Crystal; Symmetry; System; Functional; Remark; Result
VFe3As4(001) surface; No. 69; -; an ML model of the study of adsorption in HSE06+D4 (starting from r2SCAN's structures); -; adsorption energy of CO by HSE06+D4 -1.54 eV
GaBa2SbO6; No. 225; neutral O vacancy (V_O), O-rich; ML-r2SCAN; -; formation energy 3.55 eV
a-Mg57Te22In21; -; -; ML-r2SCAN+rVV10; a learned potential made the glass; density 3.94 g/cm³
BiOs/a-Al2O3 stack; -; -; ML-r2SCAN; "a learned potential made the glass; this method failed a lab check"; effective work function 4.18 eV
a-ZnO-SnO2-TeO2 (molar ratio 60:25:15); -; -; ML-r2SCAN+rVV10; a learned potential made the glass; formation energy -1.63 eV/atom
Sr3Ge2Si2; C2/m; -; ML-r2SCAN, quasi-harmonic to first order; -; mean linear thermal expansion at 300 K by r2SCAN 14.1 10⁻⁶/K
Cu4FeTiO6; C2/c; -; ML-r2SCAN+U; -; bulk modulus 139 GPa
ScNi3Si2; P6/mmm; neutral Ni vacancy, Ni-rich; ML-r2SCAN; -; formation energy 1.52 eV